ML-r2SCAN meta-GGA predicts that Th3ZrO8 (P21/m) has a hole effective mass m$_{h}$* of 2.18 m_0.
ML-r2SCAN meta-GGA gives GaCuTi$_{6}$ (Pmm2) a rigidity modulus of 53 GPa.
ML-r2SCAN meta-GGA predicts that AlOCl (Pca21) has a mean linear CTE at 300 K of 17.4 ×10⁻⁶ K⁻¹.
ML-r2SCAN+rVV10 gives Tl5Bi (C2/m) a bulk modulus B$_{0}$ of 34.3 GPa.
ML-r2SCAN+rVV10 gives Y$_{23}$O$_{7}$ (C2/m) a formation energy of -1.45 eV per atom.
ML-r2SCAN meta-GGA predicts that BaZrP$_{2}$S$_{8}$ (P$\bar{3}$m1) has a formation energy of -1.09 eV per atom.
an ML model of a dielectric-dependent hybrid + SOC predicts that the β-Al$_{1.25}$In$_{0.5}$Ga$_{0.25}$O$_{3}$/β-AlIn$_{0.5}$Ga$_{0.5}$O$_{3}$ heterojunction, coherently strained to (001)-oriented β-Al$_{1.5}$In$_{0.25}$Ga$_{0.25}$O$_{3}$ (remark: this method failed a lab check) has a barrier height for holes going from β-Al$_{1.25}$In$_{0.5}$Ga$_{0.25}$O$_{3}$ to β-AlIn$_{0.5}$Ga$_{0.5}$O$_{3}$ of -0.15 eV.
ML-HSE06 hybrid DFT predicts that a Sb substitutional on Al in AlZnCe$_{3}$S$_{7}$ (P6$_{3}$) (remark: further charges may be stable) has a (+1/0) donor level above the valence band of 1.28 eV.